Estimated by a model fitted to DFT

According to ML-HSE06, substitutional Ni on the Al site immediately neighbouring B substituting for Al in θ-Al2O3 [C2/m] (remark: shallow levels aren't counted) has a transition level below conduction band (+2/+1) of 6.42 eV.